Estimates for ideal, clean interfaces

Within ML-r2SCAN+rVV10, a film of monoclinic Al2O3(100) on BaZnF4(010) is found to have a work of separation of 0.7 J/m2.
Within ML-r2SCAN+rVV10, a film of BAsO4(100) on SnF3(100) is found to have a work of separation of 0.4 J/m2.
Within ML-r2SCAN+rVV10, rock salt-structured VN(110) covered by Na(110) (remark: this method has passed no lab check, and failed one on pairs that react) is found to have a work of separation of 1.5 J/m2.
Within ML-r2SCAN+rVV10, a film of Ti3AlN(110) on Cr3C2(001) is found to have a work of separation of 5 J/m2.
I-42d CdSiAs2(101) on P4mm PbTiO3(210) was studied in ML-r2SCAN+rVV10, where its work of separation equals 0.5 J/m2.
a film of Nb(100) on Au(111) was studied in ML-r2SCAN+rVV10, where its work of separation equals 3.8 J/m2.
a film of PtP2(110) on Gd3BiO3(100) was studied in ML-r2SCAN+rVV10, where its work of separation equals 1.6 J/m2.
Within ML-r2SCAN+rVV10, a film of CoAl(111) on hexagonal CdS(0001)A (remark: this method failed a lab check: work of separation) is found to have a work of separation of 2.1 J/m2.